{"compound": "Li2BaPbSn", "space_group": "No. 129", "method": "ML-r²SCAN", "predicted electronic band gap [eV]": 0.00}
{"compound": "platinum(IV) fluoride", "space_group": "No. 13", "system": "F self-interstitial (F(i))", "method": "ML-r2SCAN with HSE06 band edges", "remark": "further charges may be stable", "ε(0/+) − E_v [eV]": 0.66}
{"compound": "two-layer Ca3Fe2O5Br2 slab", "method": "ML-r2SCAN+rVV10", "remark": "this method failed a lab check", "W_sep [J/m^2]": 0.300}
{"compound": "NiZrWN4", "space_group": "No. 1", "method": "ML-HSE06", "predicted electronic band gap [eV]": 1.79}
{"compound": "KNi2IO6", "space_group": "No. 146", "method": "ML-r2SCAN+U", "effective mass (holes) [m_0]": 18.2}
{"compound": "K2Ti(O2)F4·Cs2O", "space_group": "No. 14", "method": "ML-r²SCAN", "effective mass (holes) [m_0]": 21.9}
{"compound": "BeCdGe2P4", "space_group": "No. 82", "method": "ML-r²SCAN", "static dielectric constant ε_0": 12.2}
{"compound": "IrTe2 contact to 1L-HfSe2", "method": "ML-r2SCAN+rVV10", "rigid work of separation [J/m^2]": 0.28}